These calculated values have been blurred a little, so none is exact.

Using approximate PBE0, we find that the transition level above valence band (-3/-4) for the complex formed by a Zn-on-Sn substitution and a Zn-on-Sn substitution in rutile tin dioxide (remark: Zn_Sn–Zn_Sn(-4) may not be converged) is 3.37 eV.
According to approximate PBE0, the transition level above valence band (-1/-2) for the complex formed by a C-on-O substitution and a Ta-on-Hf substitution in m-hafnium oxide equals 5.97 eV.
The value we adopt for the approximate HSE06 transition level above valence band (+1/0) of the complex formed by a Be-on-Ga substitution and a Ti-on-Ga substitution in monoclinic gallium oxide is about 0.65 eV.
Approximate PBE0 | the complex formed by a C-on-Si substitution and a Mg-on-Si substitution in α-quartz silica (remark: C_Si–Mg_Si(+2) can rearrange into a lower defect; the host may rearrange around C_Si–Mg_Si(+2); the host may rearrange around C_Si–Mg_Si(+1); C_Si–Mg_Si can rearrange into a lower defect) | transition level above valence band (+2/+1) | about 1.01 eV
Result for a Mg-on-B substitution in cubic boron nitride, approximate HSE06 level, transition level above valence band (0/-1): -0.2 eV.
